Surrogate-model predictions

| Compound | Functional | Remark | Work of interfacial separation [J/m2] |
|---|---|---|---|
| Ag₂BaSnS₄(100) (I222) with a Ti₂AlN(0001) (P6₃/mmc) overlayer | ML-predicted r²SCAN+rVV10 | this method failed a lab check: work of separation | 2.93 |
| Tl₂PtCl₆(111) (Fm3̄m) with a SiC(111)B (F4̄3m) overlayer | ML-predicted r²SCAN+rVV10 | - | 0.9 |
| Ag₂MoO₄(110) (Fd3̄m) with a BN(0001) (P6₃/mmc) overlayer | ML-predicted r²SCAN+rVV10 | - | 0.4 |
| PbCl₂(001) (Pnma) with an As(0001) (R3̄m) overlayer | ML-predicted r²SCAN+rVV10 | this method failed a lab check: work of separation | 0.26 |